Estimated by a model fitted to DFT

1. β-Si3N4, lutetium on the silicon site paired with a Zr_Si substitution: ML-predicted HSE06 binding energy in the neutral charge state 0.21 eV
2. In2O3, H interstitial, q = +1, bixbyite: ML-predicted r2SCAN energy barrier for diffusion (excluding formation) 0.77 eV
3. 4H-SiC in P63mc, one As atom in place of a host C atom and an extra O atom between lattice sites side by side: ML-estimated HSE06 complex binding energy with E_F at the conduction band's bottom 0.93 eV
4. cubic diamond (C), first-neighbour pair formed by the Ge_C substitutional defect and the Ag_C substitutional defect: ML-predicted HSE06 (remark: shallow levels aren't counted) transition level above valence band (-1/-2) 4.66 eV